Estimates for ideal, clean interfaces

bcc K (111) grown on cubic LaSn3 (111) by ML-predicted r2SCAN+rVV10 → work of separation 0.7 J m-2
tetragonal HfH2 (112) grown on orthorhombic Co2Si (100) by ML-predicted r2SCAN+rVV10 → work of separation 4.28 J m-2
C2/m Zn2V2O7(111) on P-3m1 ZrS2(0001) by ML-predicted r2SCAN+rVV10 → work of separation 0.22 J m-2
orthorhombic Zr2Se (100) grown on tetragonal BaO2 (001) by ML-predicted r2SCAN+rVV10 (remark: this method failed a lab check: work of separation) → work of separation 2.23 J m-2
cubic Ca (110) grown on rhombohedral CsICl2 (01-12) by ML-predicted r2SCAN+rVV10 (remark: this method failed a lab check: work of separation) → work of separation 2.67 J m-2
cubic MgPd (110) grown on orthorhombic YF3 (010) by ML-predicted r2SCAN+rVV10 (remark: this method failed a lab check: work of separation) → work of separation 0.73 J m-2
CsCl-type ThTe (111) grown on bcc Li (111) by ML-predicted r2SCAN+rVV10 → work of separation 1.11 J m-2
tetragonal Ga2Te5 (121) grown on cubic NaBr (100) by ML-predicted r2SCAN+rVV10 → work of separation 0.22 J m-2
cubic InAs (110) grown on monoclinic ZrSe3 (001) by ML-predicted r2SCAN+rVV10 → work of separation 0.24 J m-2
Pnnm CrB4(100) on R-3m YOF(0001) by ML-predicted r2SCAN+rVV10 (remark: this method failed a lab check: work of separation) → work of separation 1.15 J m-2
tetragonal SnO2 (110) grown on trigonal AgScSe2 (10-10) by ML-predicted r2SCAN+rVV10 → work of separation 1.73 J m-2
cubic GeTe (110) grown on orthorhombic Ba3P4 (110) by ML-predicted r2SCAN+rVV10 → work of separation 0.67 J m-2
I4/mmm Hf3Te2(001) on I-42d ZnGeP2(110) by ML-predicted r2SCAN+rVV10 (remark: this method failed a lab check: work of separation) → work of separation 0.36 J m-2
antifluorite Rh2P (100) grown on cubic LaH2 (110) by ML-predicted r2SCAN+rVV10 → work of separation 3.18 J m-2
4H-CdBr2 (0001) grown on orthorhombic Ca2SnO4 (101) by ML-predicted r2SCAN+rVV10 → work of separation 0.32 J m-2
cubic Ca (110) grown on WC-type ZrTe (10-10) by ML-predicted r2SCAN+rVV10 → work of separation 1.3 J m-2